ML estimates for possibly hypothetical materials (not simulated directly)

With ML-r2SCAN+U, we obtain for monoclinic Cd3(PO4)2(100) (P21/c, monoclinic) an ionisation energy of 7.25 eV.
Calculations on triclinic Rb3Ba4Mg3H17(001) (P-1, triclinic) with ML-r2SCAN+rVV10 yield an ionisation energy of 3.89 eV.
With ML-r2SCAN meta-GGA, we obtain for rhombohedral FeNiSb2As2O8(01-15) (R-3m, rhombohedral) an ionisation energy of 4.35 eV.
With ML-r2SCAN meta-GGA, we obtain for orthorhombic Ge3Sb4(101) (Pnma, orthorhombic) an ionisation energy of 4.66 eV.
Calculations on orthorhombic BiAlO3(001) (Pnma, orthorhombic) with ML-r2SCAN meta-GGA yield an ionisation energy of 5.56 eV.
With ML-r2SCAN+rVV10, we obtain for tetragonal InAsO4(001) (I41/a, tetragonal) an ionisation energy of 8.29 eV.
With ML-r2SCAN meta-GGA, we obtain for hexagonal BaLiAs(10-14) (P-6m2, hexagonal) an ionisation energy of 3.18 eV.
Calculations on cubic ordered Sn0.5Si0.5(110) (F-43m, cubic) with ML-r2SCAN+rVV10 yield an ionisation energy of 4.82 eV.
With ML-r2SCAN meta-GGA, we obtain for orthorhombic CuPS(100) (Pnma, orthorhombic) an ionisation energy of 4.53 eV.
Calculations on triclinic NbN3Cl2(-211) (P-1, triclinic) with ML-r2SCAN+rVV10 yield an ionisation energy of 6.97 eV.
Calculations on the (121) surface of Be2ZnB26As8 (Pnma) with ML-r2SCAN+rVV10 yield an ionisation energy of 4.98 eV.
Calculations on orthorhombic C4H7N2O3PZn(001) (P212121, orthorhombic) with ML-r2SCAN+rVV10 yield an ionisation energy of 6.19 eV.